Rough figures, taken from calculations and perturbed at random

m-ZrO2, complex of Cl replacing an O atom and interstitial F | approximate HSE06 | transition level above valence band (0/-1) 5.22 eV
monoclinic HfO2 (P21/c), nearest-neighbor pair of La at a Hf site and an Al atom occupying a Hf site | approximate HSE06 (remark: the host may rearrange around Al_Hf–La_Hf(0)) | (0/-2) level measured from the valence band maximum 1.41 eV
β-Si3N4, Mg_Si-Mg_Si complex | approximate HSE06 (remark: Mg_Si–Mg_Si(-4) may not be converged) | energy of the -3/-4 transition above the valence band top 3.39 eV
4H-SiC, F in place of one C atom | approximate HSE06 | +1/0 charge-state transition energy above the VBM 3.22 eV
alpha-Al2O3 (R-3c), N_O substitutional defect next to N at a site normally held by O | approximate HSE06 | transition level above valence band (-1/-2) 4.62 eV